Output of a DFT surrogate for known or invented materials (not calculations).

[ML-r²SCAN+rVV10] monoclinic AgInSSe in Cc, no. 9, neutral vacant S site (Va(S)), S-rich regime: formation enthalpy = 2.17 eV